Compound	Symmetry	Case	Theory	Remark	Result
LaYPS	R3m	(11-20) surface	an ML model of the study of adsorption in HSE06+D4 (starting from r2SCAN's structures)	-	HSE06-D4 E_ad of H -0.2 eV
GaMoO2	P21/m	-	ML-r2SCAN	-	bulk modulus 113 GPa
tungsten	No. 229	isolated Ba solute atom	ML-r2SCAN	-	impurity solution energy relative to its pure element 7.3 eV
Pb(001)/ZnTiO3(0001)	-	-	ML-r2SCAN+rVV10 with HSE06 band edges	-	electron Schottky barrier 1.9 eV
RhPb/diamond(110) Schottky contact	-	-	ML-r2SCAN with HSE06 band edges	this method failed a lab check	electron Schottky barrier 4.1 eV
LaMgSn2	No. 121	-	ML-r2SCAN	-	predicted E_gap 0.0 eV
WCu2RhPt	P21/m	-	ML-r2SCAN	-	E_f -0.1 eV per atom
K2Ca5S2	No. 164	-	ML-TASK	-	predicted E_gap 0.0 eV